Surrogate-model predictions for real and hypothetical materials.

Calculations on Mg vacancy (V(Mg)) diffusion in Mg2Hf7O16 (R-3, no. 148) (ion charge: 2, path: the easiest) with ML-HSE06 on a learned potential's paths yield a diffusion barrier of 1.40 eV.
With ML-r2SCAN meta-GGA, we obtain for one iron and one germanium atom with their lattice sites swapped in TbFe4Ge2 (P42/mnm, no. 136) (charge: 0) an antisite pair formation energy (nearby sites) of 1.49 eV.
With ML-r2SCAN with HSE06's shift, we obtain for ZrHfScOx glass (Zr:Hf:Sc = 89:6:5) (remark: a learned potential made the glass; this method failed a lab check) an estimated Tauc gap of 5.08 eV.
Calculations on Sr3Ca2Fe5Se5O5 (Cmc21, no. 36) (at 300 kelvin) with ML-r2SCAN meta-GGA yield a lattice thermal conductivity without isotope scattering of 1.85 W/m·K.
With ML-r2SCAN+rVV10 with HSE06 band edges, we obtain for monolayer α-In2Se3 (octahedral In down) on Pd(100) (remark: this method failed a lab check) a Schottky barrier height for electrons of -0.15 eV.
Calculations on magnesium tantalate (101) on barium calcium tungstate (110) with ML-r2SCAN+rVV10 with HSE06 band edges yield a VBO (film − the substrate) of 0.07 eV.
Calculations on C2/m NbTe2(20-1) on P63/mmc Ti2AlC(0001) with ML-r2SCAN+rVV10 (remark: this method failed a lab check) yield an ideal work of separation (W_sep) of 2.48 J m⁻².
With ML-r2SCAN meta-GGA, we obtain for a Zr2FeNiSb2(110) slab (I-42d, no. 122) a specific surface energy of 1.74 J m⁻².